Estimates, from a fitted model

For each compound: ML-estimated lattice thermal conductivity [W/(m K)]; ML-estimated highest phonon frequency ω_max [cm⁻¹]
AlSi 8.3 415
trigonal YbSb₂Pd₂ (P3̄m1) 1.86 206
RhGe₀.₆Si₀.₄ 3.90 388
YRh₆Sn₄ 2.94 261
YbCd₂N₂ 6.0 434
Ba5Ga2Sb6 0.78 186
Li₀.₆Sn₁.₉₂Si₀.₀₈As₂ 2.34 368
WS1.94O0.06 85 486